Predictions of a model fitted to DFT for real and hypothetical materials (not calculations)

Mg3CdTe4 [P-43m], Cu on Cd's site, in the growth that favours it most by ML-r2SCAN+rVV10 with HSE06 band edges (remark: further charges may be stable) → formation energy with the Fermi level at midgap 0.40 eV
monoclinic AlVSiBO6 [C2, No. 5] by ML-r2SCAN+U and HSE06 → low-frequency dielectric constant 7.1
Pm-3m YAg(111) on Amm2 BaTiO3(100) by ML-r2SCAN+rVV10 with HSE06 band edges (remark: this method failed a lab check) → φBn 0.21 eV
monoclinic Sc3Zn4Ge2 [C2/m, No. 12] by ML-r2SCAN meta-GGA → ħω_p 3.46 eV
amorphous Zr-S-Ti (32 at.% S and 20 at.% Ti, balance Zr) by ML-r2SCAN+rVV10 (remark: a learned potential made the glass) → material density 5.68 g/cm3
monoclinic C16H12N2S5Pb [C2/c, No. 15], (010) surface, from the bulk band edges by ML-r2SCAN+rVV10 → ionization potential (IP) 5.33 eV
cubic CoRh2S4 [Fd-3m, No. 227], (110) surface, from the bulk band edges by ML-HSE06 hybrid DFT → ionization potential (IP) 6.20 eV
monoclinic Y2ScTe4 [C2/m, No. 12] by ML-r2SCAN meta-GGA → bulk modulus B0 40.8 GPa
amorphous As-Te-Sn-Si (35 at.% Te, 15 at.% Sn and 7 at.% Si, balance As) by ML-r2SCAN+rVV10 (remark: a learned potential made the glass) → modulus of elasticity 25.6 GPa
amorphous In59Sn24Si17 oxide by ML-r2SCAN+rVV10 (remark: a learned potential made the glass) → formation energy per atom (E_form) -1.99 eV atom⁻¹
trigonal LiLa3Ta2S8F4 [P-31m, No. 162] by ML-HSE06 hybrid DFT → estimated energy gap 2.33 eV
Cu(001)–ScN(001) (rock salt structure) interface by ML-r2SCAN+rVV10 (remark: this method failed a lab check) → separation work 1.58 J m-2
tetragonal MgBaGe2As4 [I-4, No. 82] by ML-r2SCAN+rVV10 → CBM effective mass 0.32 m_0
orthorhombic Sr2ZnS3 [Pnma, No. 62] by ML-r2SCAN+rVV10 → bulk modulus B0 54 GPa
Ni(111)–B-ended ZrB2(0001) (aluminium diboride structure) interface by ML-r2SCAN+rVV10 (remark: this method failed a lab check) → separation work 5.27 J m-2
trigonal K3NaAg2H6 [P-3m1, No. 164] by ML-r2SCAN meta-GGA → CBM effective mass 0.61 m_0
tetragonal YCuOTe [P4/nmm, No. 129] by ML-r2SCAN meta-GGA → hole mass 0.53 m_0
C49H26 [P1] by ML-r2SCAN meta-GGA → low-frequency dielectric constant 4.33
2L-NaTi2O4(OH) by ML-r2SCAN+rVV10 (remark: this method failed a lab check) → work of adhesion (Wad) 0.502 J m-2
Ag(110) deposited on cubic GaN(110) by ML-r2SCAN+rVV10 with HSE06 band edges (remark: this method failed a lab check) → φBn 0.99 eV
orthorhombic SrCu5As3 [Cmcm, No. 63] by ML-r2SCAN meta-GGA → bulk modulus B0 94 GPa
amorphous S-Sb-Ge-Te (37 at.% Sb, 13 at.% Ge and 6 at.% Te, balance S) by ML-r2SCAN with HSE06's shift (remark: a learned potential made the glass; this method failed a lab check) → estimated Tauc optical gap 0.94 eV
monoclinic Ba2ErBiO6 [C2/m, No. 12], Nb substituting for Bi (NbBi) by an ML model of the study of a defect (r2SCAN, against HSE06's band edges, with one trapped carrier's self-interaction removed) (remark: further charges may be stable) → defect formation energy at mid-gap under the most favorable growth conditions 0.36 eV
rhombohedral In2AlMoO6 [R3, No. 146] by ML-r2SCAN+U → hole mass 5.6 m_0
monoclinic CsW2TcIr3 [P2_1/m, No. 11], (100) surface by ML-r2SCAN+rVV10 → work function 1.80 eV
Pd3Sn(110) deposited on CaZrO3(010) by ML-r2SCAN+rVV10 with HSE06 band edges (remark: this method failed a lab check) → φBn 2.60 eV
1L-HfS2 in contact with Cd(0001) by ML-r2SCAN+rVV10 → ideal work of separation (unrelaxed) 0.52 J m-2
trigonal Cs4Au6S5 [P31m, No. 157] by ML-r2SCAN+rVV10 → CBM effective mass 0.68 m_0
rhombohedral Sr3Mg4Mn2Ni4Sn8 [R3m, No. 160] by ML-r2SCAN meta-GGA → orientation-averaged linear expansion coefficient α(300 K) 15.4 ppm/K
orthorhombic Hf4Ti2PN [Immm, No. 71], (001) surface by ML-RPBE → Ead of H using RPBE -0.95 eV
cubic Ga4As3P [P-43m, No. 215], Sn substituting for Ga (SnGa) by ML-r2SCAN+rVV10 with HSE06 band edges (remark: further charges may be stable) → E(+1/0) - E_VBM 1.63 eV
monoclinic CsReOF6 [P2_1/c, No. 14], vacant F site (VF) by ML-HSE06 hybrid DFT (remark: further charges may be stable) → E(+1/0) - E_VBM 3.27 eV